These calculated values have been blurred a little, so none is exact.

The short answer is that the approximate DFT (r2SCAN) grain boundary segregation free energy for copper containing dissolved technetium at 500 kelvin is about -0.1 eV.
Question: For iridium containing dissolved carbon at 900 kelvin, what is the grain boundary segregation free energy in approximate DFT (r2SCAN)? Answer: -1.47 eV.
The table lists the approximate DFT (r2SCAN) grain boundary segregation free energy for S in Ir at 650 K as -1.53 eV.
Approximate DFT (r2SCAN) puts the grain boundary segregation free energy for copper containing dissolved boron at 500 kelvin at -1.5 eV.
If you need the grain boundary segregation free energy for Cd in Ta at 550 K, approximate DFT (r2SCAN) gives about -0.32 eV.
Property: grain boundary segregation free energy; system: platinum containing dissolved iron at 650 kelvin; approximate DFT (r2SCAN) value: -0.10 eV.
